* Pnma PdSi(011) on Fm-3m SnTe(110): ML-r2SCAN+rVV10 with HSE06 band edges (remark: this method failed a lab check) barrier height ΦBn 0.3 eV
* cubic Ca(111)/orthorhombic MoO3(100) stack: ML-r2SCAN+rVV10 with HSE06 band edges (remark: this method failed a lab check) barrier height ΦBn 0.2 eV
* cubic PtAl(100)/tetragonal HgCdTe2(001) [zincblende (100)] stack: ML-r2SCAN+rVV10 with HSE06 band edges (remark: this method failed a lab check) barrier height ΦBn -0.2 eV
* I4/mmm In(001) on Ibam Ba2ZnAs2(010): ML-r2SCAN+rVV10 with HSE06 band edges (remark: this method failed a lab check) barrier height ΦBn 0.4 eV